Estimates, from a fitted model

Columns: ML-estimated band-gap energy [electronvolts]; ML-estimated elastic modulus E [GPa]; ML-estimated thermal conductivity [W/m·K]; ML-estimated hardness [gigapascals]; ML-estimated high-frequency relative permittivity
Al₀.₈₂Cd₀.₁₈N = 4.2, 266, 15.9, 13.9, 4.5
SnAg₂NiS₄ = 1.2, 47.0, 0.72, 1.78, 9
RbSbTe₀.₄S₁.₆ = 1.5, 25.1, 0.69, 0.78, 6.4
ZnRb₂Ge₃S₈ = 3.2, 33.4, 1.03, 2.07, 4.3
Bi₀.₉₆Sb₀.₀₄I₃ = 1.8, 18.5, 0.436, 0.67, 7.5
LaY₀.₉₈Sc₀.₀₂Te₃ = 0.70, 60, 0.91, 1.83, 10
La₀.₉₈Gd₀.₀₂H₈C₂P₂O₆ = 6.2, 35.8, 1.73, 2.24, 2.7
AlTaSe₄ = 1.1, 50, 1.96, 2.21, 9
HfEuS₃ = 1.2, 95, 1.50, 3.17, 8
Li₂BaSiSe₄ = 3.2, 46.7, 1.44, 2.40, 4.9
GeSrS₃ = 3.0, 49.7, 1.20, 2.50, 4.8
SnCdAg₂S₄ = 1.8, 41.3, 0.97, 1.59, 6.1